Machine-learning estimates, not calculations

Ni3Si(110) (Pm-3m) covered by Au(110) (Fm-3m) | ML-estimated r2SCAN+rVV10 | work of separation: 3.5 J m⁻²
LiCl(100) (Fm-3m) covered by MgAu(110) (Pm-3m) | ML-estimated r2SCAN+rVV10 (remark: this method failed a lab check: work of separation) | work of separation: 0.3 J m⁻²
Fm-3m ScSe(100) on I4/mmm Sr2TiO4(001) | ML-estimated r2SCAN+rVV10 (remark: this method failed a lab check: work of separation) | work of separation: 1.7 J m⁻²
Pm-3m Ti3AlC(111) on Pm-3n V3Sn(111) | ML-estimated r2SCAN+rVV10 | work of separation: 4.4 J m⁻²
AgScO2(11-20) (R-3m) covered by Ta(110) (Im-3m) | ML-estimated r2SCAN+rVV10 (remark: this method failed a lab check: work of separation) | work of separation: 2.9 J m⁻²
WN(10-10) (P-6m2) covered by PrMg(111) (Pm-3m) | ML-estimated r2SCAN+rVV10 | work of separation: 2.7 J m⁻²
HfO2(001) (P42/nmc) covered by PtAl(100) (P213) | ML-estimated r2SCAN+rVV10 (remark: this method failed a lab check: work of separation) | work of separation: 1.8 J m⁻²
Ba3Nb2O8(01-12) (R-3m) covered by PbClF(001) (P4/nmm) | ML-estimated r2SCAN+rVV10 | work of separation: 0.5 J m⁻²
C2/m TiO(001) on Pnma PtGe(101) | ML-estimated r2SCAN+rVV10 | work of separation: 2.4 J m⁻²
MgF2(101) (P42/mnm) covered by KPrS2(0001) (R-3m) | ML-estimated r2SCAN+rVV10 | work of separation: 0.2 J m⁻²
SnSe(010) (Cmcm) covered by CoSn(10-10) (P6/mmm) | ML-estimated r2SCAN+rVV10 (remark: this method failed a lab check: work of separation) | work of separation: 1.1 J m⁻²
Ti4O5(101) (I4/m) covered by RhTe(10-11) (P63/mmc) | ML-estimated r2SCAN+rVV10 | work of separation: 3.3 J m⁻²